ML estimates for real and hypothetical materials (not first-principles results):

Calculations on the (21-30) surface of Y2TaBi2Se in P6_3/mmc with ML-r2SCAN meta-GGA yield a specific surface energy of 0.75 J/m^2.
Calculations on the (302) surface of BaDy2O4 in Pnma with ML-r2SCAN meta-GGA yield a specific surface energy of 1.10 J/m^2.
Calculations on the (20-21) surface of LaNi3Rh2 in P6/mmm with ML-r2SCAN meta-GGA yield a specific surface energy of 1.80 J/m^2.
With ML-r2SCAN meta-GGA, we obtain for the (11-1) surface of Sr6Ni2Sn6Pd in C2/m a specific surface energy of 0.62 J/m^2.
Calculations on the (112) surface of AcAu2In2 in I4/mmm with ML-r2SCAN+rVV10 yield a specific surface energy of 1.01 J/m^2.
With ML-r2SCAN+rVV10, we obtain for the (110) surface of Sr3Y6Be4Hg2Te18 in Fdd2 a specific surface energy of 0.54 J/m^2.
With ML-r2SCAN meta-GGA, we obtain for the (111) surface of K2RbGaF6 in Fm-3m a specific surface energy of 0.33 J/m^2.
With ML-r2SCAN meta-GGA, we obtain for the (0001) surface of CaZrO3 in R-3 a specific surface energy of 0.98 J/m^2.
Calculations on the (111) surface of Be9Cd6H20O5 in P1 with ML-r2SCAN+rVV10 yield a specific surface energy of 0.56 J/m^2.
With ML-r2SCAN meta-GGA, we obtain for the (212) surface of RbCaH2F in P4/mmm a specific surface energy of 0.42 J/m^2.
With ML-r2SCAN+rVV10, we obtain for the (01-12) surface of Cs6CdF8 in R-3 a specific surface energy of 0.32 J/m^2.
Calculations on the (0001) surface of Ca2Pt8Si in P-6m2 with ML-r2SCAN meta-GGA yield a specific surface energy of 1.47 J/m^2.
Calculations on the (201) surface of BiZr4N4 in C2/m with ML-r2SCAN meta-GGA yield a specific surface energy of 0.99 J/m^2.
With ML-r2SCAN meta-GGA, we obtain for the (010) surface of K4SnSiSe6 in P1 a specific surface energy of 0.20 J/m^2.
With ML-r2SCAN meta-GGA, we obtain for the (30-1) surface of Cu8Zn4Ge4AsS15 in Cm a specific surface energy of 0.53 J/m^2.
With ML-r2SCAN+rVV10, we obtain for the (10-1) surface of Ca2InBiAs in P21/m a specific surface energy of 0.57 J/m^2.